Surrogate-model predictions

ZnS (space group F-43m), Ge migration by the interstitial mechanism, zinc-blende, charge +4 by estimated HSE06 -> long-range migration barrier 1.81 eV